Estimated by a model fitted to DFT

a Cmc2₁ Si₂N₂O (110)/I-42d AgInS₂ (101) junction was studied in ML-r²SCAN+rVV10, where its ideal work of separation equals 0.76 J/m2. Within ML-r²SCAN+rVV10, a Pnma IrSi (011)/Pm-3m CoAl (100) junction is found to have an ideal work of separation of 4.64 J/m2. Within ML-r²SCAN+rVV10, a Pm-3n Nb₃Pt (110)/P-3m1 Ba₃MgNb₂O₉ (11-20) junction (remark: this method failed a lab check: work of separation) is found to have an ideal work of separation of 2.49 J/m2. a Pnma Ni₂Si (001)/Fm-3m Cu (100) junction was studied in ML-r²SCAN+rVV10, where its ideal work of separation equals 3.6 J/m2. Within ML-r²SCAN+rVV10, a P6₃/mmc Ho (0001)/Im-3m Li (110) junction is found to have an ideal work of separation of 1.53 J/m2. a P6/mmm BaAg₅ (10-10)/I4₁/amd Sn (101) junction was studied in ML-r²SCAN+rVV10, where its ideal work of separation equals 1.36 J/m2. Within ML-r²SCAN+rVV10, R-3m SrSn2As2(0001) on R-3c IrF3(0001) (remark: this method failed a lab check: work of separation) is found to have an ideal work of separation of 1.84 J/m2. Within ML-r²SCAN+rVV10, a P6₃/mmc Sm (0001)/Pm-3m BaNbO₃ (111) junction is found to have an ideal work of separation of 2.73 J/m2. Within ML-r²SCAN+rVV10, a Pm-3m YPt₃ (110)/I-42d ZnGeAs₂ (110) junction (remark: this method failed a lab check: work of separation) is found to have an ideal work of separation of 3.14 J/m2. a Fm-3m Au (100)/P4₂/nmc ZrO₂ (100) junction was studied in ML-r²SCAN+rVV10 (remark: this method failed a lab check: work of separation), where its ideal work of separation equals 0.98 J/m2. an I4/mmm TiGa₃ (112)/I4/mmm Ca₂ZnN₂ (001) junction was studied in ML-r²SCAN+rVV10 (remark: this method failed a lab check: work of separation), where its ideal work of separation equals 1.68 J/m2. a Ru (0001)/diamond-structured C (001) stack was studied in ML-r²SCAN+rVV10 (remark: this method failed its lab check), where its ideal work of separation equals 3.98 J/m2. a F-43m SiC (110)/R-3m TlSbTe₂ (0001) junction was studied in ML-r²SCAN+rVV10, where its ideal work of separation equals 0.75 J/m2. Within ML-r²SCAN+rVV10, Pm-3m TmIn3(110) on R-3c Al2O3(01-12) (remark: this method failed a lab check: work of separation) is found to have an ideal work of separation of 1.22 J/m2. a Pm-3m MgAg (100)/I4₁/amd Zr₉S₂ (001) junction was studied in ML-r²SCAN+rVV10, where its ideal work of separation equals 2.74 J/m2. Within ML-r²SCAN+rVV10, an I4/mcm Mo₅Si₃ (110)/Immm LiC (011) junction (remark: this method failed a lab check: work of separation) is found to have an ideal work of separation of 1.78 J/m2. a P6₃/mcm Nb₅N₆ (0001)/Pm-3m TiTc (100) junction was studied in ML-r²SCAN+rVV10, where its ideal work of separation equals 2.8 J/m2. a Pnnm FeAs₂ (101)/P-43m Cu₃TaTe₄ (100) junction was studied in ML-r²SCAN+rVV10, where its ideal work of separation equals 1.01 J/m2. Within ML-r²SCAN+rVV10, a Fm-3m Fe₃Al (100)/Pnma Sb₂Se₃ (101) junction (remark: this method failed a lab check: work of separation) is found to have an ideal work of separation of 2.36 J/m2. a P6/mmm HfB₂ (10-11)/P6₃/mmc Ti₂InN (0001) junction was studied in ML-r²SCAN+rVV10, where its ideal work of separation equals 4.35 J/m2. Within ML-r²SCAN+rVV10, a Pm-3m LaSn₃ (111)/P6₃/mmc CaIn₂P₂ (0001) junction (remark: this method failed a lab check: work of separation) is found to have an ideal work of separation of 1.81 J/m2. a Pm-3m NiAl (111)/Cmcm Fe₃Al₂Si₄ (010) junction was studied in ML-r²SCAN+rVV10, where its ideal work of separation equals 3.65 J/m2. Within ML-r²SCAN+rVV10, a R-3m Ti₅Al₂C₃ (0001)/R-3c Al₂O₃ (01-12) junction (remark: this method failed a lab check: work of separation) is found to have an ideal work of separation of 2.51 J/m2. a Fm-3m PrH₂ (110)/Pm-3m YbIn (100) junction was studied in ML-r²SCAN+rVV10, where its ideal work of separation equals 1.61 J/m2.